formula	symmetry	method	E(VB) − E(VB−1) in the spin channel of the valence-band maximum [eV]
Ba5Nb4Cr7O30	P-1	ML-r2SCAN+U	0.016
CdY2CuO6	P1	ML-r2SCAN+U	0.210
CsCuFeF6	P1	ML-r2SCAN+U	0.326
MoCaLiF6	No. 102	ML-r2SCAN+U	0.001
Au2CrCaBaF13	No. 1	ML-r2SCAN meta-GGA	0.068
NiCo2P4O14	No. 2	ML-r2SCAN+U	0.020
EuAsO2I	P21/m	ML-r2SCAN meta-GGA	0.000
In2VNaO6	No. 15	ML-r2SCAN+U	0.019
OsTiLaO6	No. 149	ML-r2SCAN meta-GGA	0.047
Ni6Fe2Sr4Ge3O16	No. 2	ML-r2SCAN+U	0.149
CsTlCuBr4	P21/m	ML-r2SCAN+rVV10	0.013
TaCeO4	No. 88	ML-r2SCAN+U	0.004
MgCr2F8	No. 1	ML-r2SCAN+U	0.020
PrMn2PaO8	I-4	ML-r2SCAN+U	0.069
MoGa2NiO6	No. 15	ML-r2SCAN+U	0.009
CoF3	No. 62	ML-r2SCAN+U+rVV10	0.000
FeBi2Se4	C2/m	ML-r2SCAN+rVV10	0.375
Fe2Mn2La3SrO12	No. 5	ML-r2SCAN+U	0.472
PuNiCl6	No. 148	ML-r2SCAN+U	0.049
Cr3FeMn2O8	No. 166	ML-r2SCAN+U	0.010
MgNiW2O8	P1	ML-r2SCAN+U	0.084
NaMnGe2O6	C2/c	ML-r2SCAN+U	0.098
IrMnBaO6	No. 163	ML-r2SCAN+U	0.007
Cd2Fe3SiO8	C2/m	ML-r2SCAN+U	0.176